Crystal  Theory  Remark  EWF [eV]
film of AlTi on a-HfSiO$_{4}$, with 7 interfacial O atoms per nm²  ML-r²SCAN  a learned potential made the glass; this method failed a lab check  4.01
film of Ru$_{3}$Ti on a-Al$_{2}$O$_{3}$, with 2 interfacial O atoms per nm²  ML-r²SCAN  a learned potential made the glass; this method failed a lab check  4.51
film of Au$_{3}$Mo on a-Al$_{2}$O$_{3}$, with 2 interfacial O atoms per nm²  ML-r²SCAN  a learned potential made the glass; this method failed a lab check  5.31
film of crystalline MgMo on a-HfO$_{2}$, with 2 interfacial O atoms per nm²  ML-r²SCAN  a learned potential made the glass; this method failed a lab check  3.58
film of Pd$_{3}$V on a-SiO$_{2}$  ML-r²SCAN  a learned potential made the glass; this method failed a lab check  4.50
film of largely disordered LaRu on a-Al$_{2}$O$_{3}$  ML-r²SCAN  a learned potential made the glass; this method failed a lab check  3.19
film of crystalline Zr$_{3}$TiC$_{4}$ on a-Al$_{2}$O$_{3}$  ML-r²SCAN  a learned potential made the glass; this method failed a lab check  4.31
crystalline WZrHf2 on amorphous ZrO2 with 7 O/nm² between them  ML-r²SCAN  a learned potential made the glass; this method failed a lab check  3.54
film of crystalline WCuC$_{2}$ on a-ZrO$_{2}$  ML-r²SCAN  a learned potential made the glass; this method failed a lab check  4.43
film of crystalline Ni$_{3}$Ir on a-HfO$_{2}$  ML-r²SCAN  a learned potential made the glass; this method failed a lab check  4.76
film of La$_{3}$Ru on a-ZrO$_{2}$  ML-r²SCAN  a learned potential made the glass; this method failed a lab check  3.57
film of crystalline HfTi on a-ZrO$_{2}$, with 7 interfacial O atoms per nm²  ML-r²SCAN  a learned potential made the glass; this method failed a lab check  3.51
film of CrSi$_{3}$ on a-SiO$_{2}$  ML-r²SCAN  a learned potential made the glass; this method failed a lab check  4.32
crystalline Ti3Os on amorphous HfSiO4 with 2 O/nm² between them  ML-r²SCAN  a learned potential made the glass; this method failed a lab check  4.06
film of largely disordered HfNi on a-ZrO$_{2}$  ML-r²SCAN  a learned potential made the glass; this method failed a lab check  3.63
film of crystalline Hf$_{3}$TcN$_{4}$ on a-HfO$_{2}$  ML-r²SCAN  a learned potential made the glass; this method failed a lab check  3.98
crystalline Au3Cu on amorphous HfSiO4  ML-r²SCAN  a learned potential made the glass; this method failed a lab check  5.11
film of MoSi on a-ZrO$_{2}$  ML-r²SCAN  a learned potential made the glass; this method failed a lab check  4.10
film of V$_{3}$Ir on a-ZrO$_{2}$  ML-r²SCAN  a learned potential made the glass; this method failed a lab check  4.07
film of Mg$_{3}$Hf on a-ZrO$_{2}$  ML-r²SCAN  a learned potential made the glass; this method failed a lab check  3.52
film of Pd$_{3}$Y on a-HfO$_{2}$  ML-r²SCAN  a learned potential made the glass; this method failed a lab check  4.15
film of TaPt on a-HfSiO$_{4}$  ML-r²SCAN  a learned potential made the glass; this method failed a lab check  4.46
film of Ru$_{3}$Sb on a-ZrO$_{2}$  ML-r²SCAN  a learned potential made the glass; this method failed a lab check  4.52
film of crystalline Zr$_{3}$TiN$_{4}$ on a-HfSiO$_{4}$, with 2 interfacial O atoms per nm²  ML-r²SCAN  a learned potential made the glass; this method failed a lab check  4.28
crystalline Mo3ZrC4 on amorphous HfO2  ML-r²SCAN  a learned potential made the glass; this method failed a lab check  4.21
Ta3Re on amorphous HfO2  ML-r²SCAN  a learned potential made the glass; this method failed a lab check  3.76
crystalline W3Ru on amorphous ZrO2  ML-r²SCAN  a learned potential made the glass; this method failed a lab check  4.12
Tc3Ru on amorphous HfO2  ML-r²SCAN  a learned potential made the glass; this method failed a lab check  4.14
film of largely disordered Al$_{3}$Y on a-HfO$_{2}$  ML-r²SCAN  a learned potential made the glass; this method failed a lab check  3.45
largely disordered IrSr on amorphous HfSiO4  ML-r²SCAN  a learned potential made the glass; this method failed a lab check  3.66
film of WV on a-Al$_{2}$O$_{3}$  ML-r²SCAN  a learned potential made the glass; this method failed a lab check  3.94
film of Ni$_{3}$Sb on a-ZrO$_{2}$, with 4.5 interfacial O atoms per nm²  ML-r²SCAN  a learned potential made the glass; this method failed a lab check  4.88